ML estimates for materials that may not exist (not first-principles results)

With ML-DFT (r2SCAN), we obtain for Sr₃Zn₂Ni₃Ag₈Sn₃ (#81) an ε_2^inter(5 eV) of 4.5.
With ML-r2SCAN+rVV10, we obtain for K₃LiHf₂S₆ (#12) an estimated fundamental gap including spin–orbit effects of 2.3 eV.
With ML-r2SCAN+U+rVV10, we obtain for Tb4Cu9O8 (C2/m) (remark: 4f moments left out) an energy by which FM order is favored over the best competing order of -9 meV per magnetic atom.
With ML-DFT (r2SCAN), we obtain for PrRh2Ge2 (I4/mmm) a reflectance at 450 nm of 43 %.
Calculations on the interface between Cr (110) and Ca-ended CaSnO₃ (010) with ML-r2SCAN+rVV10 (remark: this method failed a lab check) yield a W_adh (upper limit 2 × metal surface energy) of 1.3 J/m².
With ML-r2SCAN+U shifted to the HSE06 gap, we obtain for CoS₂O₅ (#62) a c-axis refractive index at 589 nm of 1.8.
Calculations on Ca₁₂As₄PN₃ (#229) with ML-r2SCAN and r2SCAN+rVV10 yield a reflectance in the transparent region below the gap of 0.23.
With ML-DFT (r2SCAN), we obtain for Ta2Sn (I4/mcm) a real part of the dielectric function at 633 nm of 7.